Estimates for ideal, clean interfaces

With ML-r2SCAN+rVV10, we obtain for I41/a CaMoO4(001) on F-43m ZnS(110) a work of separation of 0.41 J/m².

With ML-r2SCAN+rVV10, we obtain for Rh (110) (Fm-3m) on top of CuAlS<sub>2</sub> (101) (I-42d) (remark: this method failed a lab check: work of separation) a work of separation of 2.29 J/m².

With ML-r2SCAN+rVV10, we obtain for ScGe<sub>2</sub> (010) (Cmcm) on top of NaInS<sub>2</sub> (10-14) (R-3m) (remark: this method failed a lab check: work of separation) a work of separation of 1.53 J/m².

Calculations on Cr (100) (Im-3m) on top of MoN (10-10) (P6<sub>3</sub>mc) with ML-r2SCAN+rVV10 yield a work of separation of 3.72 J/m².

Calculations on MoN (10-10) (P6<sub>3</sub>mc) on top of SrZrO<sub>3</sub> (010) (Pnma) with ML-r2SCAN+rVV10 (remark: this method failed a lab check: work of separation) yield a work of separation of 2.37 J/m².

With ML-r2SCAN+rVV10, we obtain for Immm Ti3B4(001) on P42/mnm MoO2(001) a work of separation of 3.61 J/m².

With ML-r2SCAN+rVV10, we obtain for Ir(111) on Al-ended Ti2AlC(0001) (211 MAX structure) (remark: this method has passed no lab check, and failed one on pairs that react) a work of separation of 4.92 J/m².

Calculations on I-42m Ag2ZnSnS4(001) on Pa-3 FeS2(100) with ML-r2SCAN+rVV10 yield a work of separation of 0.74 J/m².

Calculations on ZrO<sub>2</sub> (110) (Pca2<sub>1</sub>) on top of Cs<sub>2</sub>ZrCl<sub>6</sub> (110) (Fm-3m) with ML-r2SCAN+rVV10 yield a work of separation of 0.43 J/m².

With ML-r2SCAN+rVV10, we obtain for Cr<sub>2</sub>AlC (0001) (P6<sub>3</sub>/mmc) on top of V (111) (Im-3m) a work of separation of 5.11 J/m².

With ML-r2SCAN+rVV10, we obtain for a film of NiAl (110) on HfGeO<sub>4</sub> (001) (scheelite structure) (remark: this method failed a lab check: a work of adhesion's change between two substrates) a work of separation of 1.24 J/m².

Calculations on Sr<sub>3</sub>P<sub>2</sub>O<sub>8</sub> (01-12) (R-3m) on top of Ca<sub>2</sub>PI (10-14) (R-3m) with ML-r2SCAN+rVV10 yield a work of separation of 0.71 J/m².